According to ML-r²SCAN+rVV10, TiN (100) (Fm3̄m) grown on MoGe₂ (001) (Pnma) (remark: this method failed a lab check) has a work per unit area to separate the interface into two free surfaces of 1.97 J/m2.
At the ML-HSE06 level, the (201) surface of ZnCdTe2 (Pna21) (from the bulk band edges) shows an ionization potential (IP) of 5.65 eV.
At the ML-HSE06 level, the (211) surface of GeAs4Se8 (F-43m) (from the bulk band edges) shows an ionization potential (IP) of 5.43 eV.
At the ML-r²SCAN+rVV10 level, CuGe₇Te₈ (Fm3̄m) shows a bulk modulus B of 57 GPa.
At the ML-r²SCAN+rVV10 level, a ZrSiTe contact to monolayer MoTe₂ shows a work of separation without relaxation of 0.29 J/m2.
According to ML-r²SCAN+rVV10 with HSE06 band edges, ZnSb₂O₆ (101) (P4₂/mnm) contacted by TiAl (001) (P4/mmm) (remark: this method failed a lab check) has an electron barrier height of -0.53 eV.
At the ML-r2SCAN level, an isolated Al impurity in tin (I4₁/amd) shows an enthalpy of solution from the pure element of 0.38 eV.
At the ML-r²SCAN with HSE06 band edges level, Sr_Ge in Ge(SO₃)₂ (P2₁/c) (remark: further charges may be stable) shows a (0/1−) charge transition level above the VBM of 2.34 eV.
At the ML-r2SCAN level, Sr₂Ga₃Sn₅ (Ibam) shows a resistivity ρ at 300 K of 34.7 uOhm cm.
According to an ML model of the study of adsorption in HSE06+D4 (starting from r²SCAN's structures), a (201)-oriented surface of La₂Y₂Mg (Cmmm) has a Cl adsorption energy (HSE06+D4) of -3.26 eV.
At the ML model of the study of a defect (r²SCAN, against HSE06's band edges) level, Pdᵢ in calcium metagermanate (Pnma) (remark: further charges may be stable) shows a ΔE_f of the defect at midgap under optimal growth conditions for its formation of 5.71 eV.
At the ML-r²SCAN+rVV10 level, a (100)-oriented surface of TiO(VO₄) (Pnma) shows an ionization potential (IP) of 8.07 eV.
According to ML-r2SCAN, an isolated Sr impurity in iridium (Fm3̄m) has an enthalpy of solution from the pure element of 3.53 eV.
At the ML-r2SCAN level, Sr2CoTaO6 (Fm-3m) shows a bulk modulus B of 195 GPa.
At the ML-HSE06 level, manganese(II) hexacyanoruthenate(II) (P3̄1m) shows an estimated energy band gap of 4.53 eV.
According to ML-HSE06 + spin-orbit coupling, a GaAs₀.₇₅P₀.₂₅/In₀.₀₆₂₅Ga₀.₉₃₇₅As heterostructure on a (001) GaAs substrate (remark: this method failed a lab check) has a valence band offset of GaAs₀.₇₅P₀.₂₅ with respect to In₀.₀₆₂₅Ga₀.₉₃₇₅As of -0.10 eV.
According to ML-HSE06, Si_V in strontium pyrovanadate (C2/m) (remark: further charges may be stable) has a (0/1−) charge transition level above the VBM of 1.48 eV.
According to ML-r²SCAN+rVV10, glassy In₀.₃₉Ga₀.₂₃Se₀.₃₈ (remark: a learned potential made the glass) has an E of 42.4 GPa.
According to ML-r²SCAN+rVV10, the (100) surface of CBrF3 (Cmc21) has an ionization potential (IP) of 8.22 eV.
According to ML-r2SCAN, Pt₅Ga₃/CdS (0001) has an interfacial energy per unit area (γ_int) of 0.79 J/m2.
At the ML-r²SCAN+rVV10 level, K₈Ce₂In₃Sb₃S₁₆ (P1) shows an electron band mass of 4.2 m_e.
At the ML-r²SCAN+rVV10 with HSE06 band edges level, monolayer SnSe2 on Co(10-10) (remark: this method failed a lab check) shows an electron barrier height of 0.33 eV.
At the ML-r2SCAN level, LiCa₂YSe₄ (P2/m) (remark: without LO-TO splitting) shows a highest phonon wavenumber at q = 0 (without LO–TO splitting) of 266 1/cm.
At the ML-r2SCAN level, the (111) surface of LaAl2 (Fd-3m) shows an E_vac − E_F of 2.62 eV.